Estimated by a model fitted to DFT

ferroelectric orthorhombic hafnium dioxide, vanadium in an interstitial position neighboring Se replacing O; ML-HSE06; E$_{b}$ (positive = bound) for neutral defects: 0.49 eV
Al2O3, As(Al) diffusing via V(Al) with charge -1, corundum; ML-predicted HSE06; energy barrier for diffusion (excluding formation): 2.61 eV
diamond cubic Si, F_i interstitial beside a Se atom occupying a Si site; surrogate HSE06; fixed-charge binding energy for Se_Si(+1) + F_i(-1) → Se_Si–F_i(0): 1.09 eV
LaAlO3 [R-3c], Cr interstitial [+6], rhombohedral; ML-estimated r2SCAN; diffusion barrier: 2.94 eV
zinc-blende InP, nearest-neighbor pair of a N_P substitution and gallium at an indium site; surrogate HSE06; binding energy in the neutral charge state: -0.11 eV
ZnS [F-43m], tellurium hopping via vacancies, zinc-blende, on S's site, paired with a vacancy of S, charge -2; surrogate HSE06; migration barrier: 3.14 eV
Hf0.5Zr0.5O2 in hafnia's polar orthorhombic form, with Hf and Zr in alternate (001) planes, magnesium in place of one hafnium atom paired with a H_i interstitial; ML-predicted HSE06 (remark: shallow levels aren't counted); ε(-1/-3) referenced to the valence band edge: 4.45 eV
GaAs, C_Ga–V_Ga complex with charge -2, zinc-blende; surrogate r2SCAN; rate-limiting migration barrier: 2.69 eV